Estimated by a model fitted to DFT

We ran ML-predicted hybrid DFT (HSE06) on Be on Al's site next to Se on N's site in wurtzite AlN [P63mc] and found that its pair binding energy for Be(Al)′ + Se(N)• -> (Be(Al)–Se(N))× (isolated defects minus complex) is 1.51 eV.
We ran ML-hybrid DFT (HSE06) on a B atom occupying a C lattice site adjacent to a Li interstitial (B(C)–Liᵢ) in 3C-SiC and found that its pair binding energy for B(C)′ + Liᵢ• -> (B(C)–Liᵢ)× (isolated defects minus complex) is 0.93 eV.
When P on In's site next to P on O's site in InGaZnO4 [P2/m] (an ordered alloy) is calculated with surrogate hybrid DFT (HSE06), the pair binding energy for P(In)•• + P(O)′ -> (P(In)–P(O))• (isolated defects minus complex) is 1.83 eV.
When N on O's site next to interstitial Cr in HfO2 [Pca21] is calculated with surrogate hybrid DFT (HSE06), the pair binding energy for N(O)•• + Crᵢ••• -> (N(O)–Crᵢ)••••• (isolated defects minus complex) is -0.17 eV.
When a Mg atom occupying a W lattice site adjacent to the W vacancy (MgW–VW) in 2H-WSe₂ is calculated with ML-estimated hybrid DFT (HSE06), the pair binding energy for EF at the VBM (isolated defects minus complex) is 1.98 eV.
We ran ML-hybrid DFT (HSE06) on a Li atom occupying an Al lattice site adjacent to a Sn atom occupying an Al lattice site (LiAl–SnAl) in θ-Al₂O₃ [No. 12] and found that its pair binding energy for neutral defects (isolated defects minus complex) is 4.82 eV.
We ran ML-hybrid DFT (HSE06) on an As atom occupying a S lattice site adjacent to a Be atom occupying a W lattice site (AsS–BeW) in tungstenite (WS₂) [No. 194] and found that its pair binding energy for As(S)′ + Be(W)′′ -> (As(S)–Be(W))′′′ (isolated defects minus complex) is -0.63 eV.
We ran estimated hybrid DFT (HSE06) on a W atom occupying an In lattice site adjacent to a W atom occupying an In lattice site (WIn–WIn) in cubic InP [No. 216] and found that its pair binding energy for W(In)• + W(In)•• -> (W(In)–W(In))••• (isolated defects minus complex) is -0.13 eV.
When Ca on Ga's site next to Hf on Ga's site in zinc-blende GaAs [F-43m] is calculated with ML-hybrid DFT (HSE06), the pair binding energy for neutral defects (isolated defects minus complex) is 1.66 eV.
When a substitutional N dopant adjacent to a Na interstitial (N(C)–Naᵢ) in C [No. 227] is calculated with surrogate hybrid DFT (HSE06), the pair binding energy for EF at the VBM (isolated defects minus complex) is -1.13 eV.
We ran ML-estimated hybrid DFT (HSE06) on an Al atom occupying a Ge lattice site adjacent to an As atom occupying an O lattice site (AlGe–AsO) in rutile GeO₂ and found that its pair binding energy for Al(Ge)′ + As(O)• -> (Al(Ge)–As(O))× (isolated defects minus complex) is 0.5 eV.
We ran surrogate hybrid DFT (HSE06) on a N atom occupying an O lattice site adjacent to a Nb atom occupying a Ga lattice site (NO–NbGa) in β-Ga₂O₃ and found that its pair binding energy for N(O)′ + Nb(Ga)•• -> (N(O)–Nb(Ga))• (isolated defects minus complex) is 1.44 eV.